Y2H2BrCl3 (P3m1) by ML-r2SCAN+rVV10 -> mh* 2.07 m0
thallium copper neptunium sulfide Tl3CuNp2S6 (C2/m) by ML-r2SCAN+rVV10 -> electron effective mass m* 7.3 m0
ZnAg2SeS4(010) slab (Pc) by ML-r2SCAN+rVV10 -> surface energy 0.37 J/m²
Pd2Si(10−11)–RuAl(110) interface by ML-r2SCAN+rVV10 (remark: this method failed a lab check) -> separation work 3.18 J/m²
a-Ta24.3Si5O70.7 by ML-r2SCAN with HSE06's shift (remark: a learned potential made the glass; this method failed a lab check) -> estimated Eg (Tauc) 4.79 eV
cubic ZnTe(100)/cubic Pb(111) junction by ML-r2SCAN+rVV10 (remark: this method failed a lab check) -> ideal work of separation (W_sep) 0.71 J/m²
strontium copper boride SrCuB3 (Cmmm) by ML-r2SCAN meta-GGA -> shear modulus 91 GPa
HfTl2TeO2(010) slab (Cmcm) by ML-r2SCAN+rVV10 -> E_vac − E_VBM 4.34 eV
Cd6MgTe4Se2S(201) slab (Pnma), from the bulk band edges by ML-HSE06 hybrid DFT -> E_vac − E_VBM 5.94 eV
Ba2B4Se13 (P21/c), N substitutional on Se by ML-r2SCAN with HSE06 band edges (remark: further charges may be stable) -> acceptor ionization energy (0/1-) 0.83 eV
strontium cadmium uranium oxide Sr2CdUO6 (Ibam) by ML-HSE06 hybrid DFT -> high-frequency dielectric constant 3.84
Ga4Te3S (P63/mmc) by ML-r2SCAN+rVV10 -> bulk modulus B0 27.6 GPa